{"compound": "CuIn2O4", "space_group": "P4122", "method": "ML-r2SCAN shifted to the HSE06 gap", "lowest photon energy with direct absorption coefficient α_dir ≥ 10 μm⁻¹ [eV]": 3.51}